# Approximate values from a learned model

1. Ag(100)/1L MoSi2N4 contact: ML-r2SCAN+rVV10 with HSE06 band edges (remark: this method failed a lab check) E_c − E_F at the interface 0.09 eV
2. AlAuO3 [Pbcm], migration of the Al vacancy, ion charge: 3, path: the easiest: ML-HSE06 on a learned potential's paths migration barrier 1.85 eV